Rough figures, taken from calculations and perturbed at random

approximate hybrid DFT (HSE06) run on m-hafnium oxide, Ba(Hf)–Cu(i) center finished: (−/3−) thermodynamic transition level above the valence band edge = 4.85 eV
approximate hybrid DFT (HSE06) run on wurtzite GaN (P63mc), Cd on Ga's site next to In on Ga's site finished: binding energy Eb (energy cost of separating the pair) for neutral pair from neutral constituents = 0 eV